Machine-learning estimates for known or invented materials (not first-principles results):

With ML-r²SCAN, we obtain for Hf7CO16 (#7) a formation energy of -3.41 eV/atom.

With ML-r²SCAN, we obtain for ordered Hf1.5Zr0.5Rh (#99) a formation energy of -0.62 eV/atom.

With ML-r²SCAN, we obtain for Mn24B7Ru (#65) a formation energy of -0.17 eV/atom.

With ML-r2SCAN+rVV10, we obtain for P2SnS5 (P-1) a formation energy of -0.33 eV/atom.